Learned estimates of DFT results for possibly hypothetical materials (not calculations)

## Nb in Im-3m, dilute As solute
ML-r²SCAN results
heat of solution from its element: -1.24 eV

## NbNiGa in Cmcm
ML-r²SCAN results
shear modulus: 92 GPa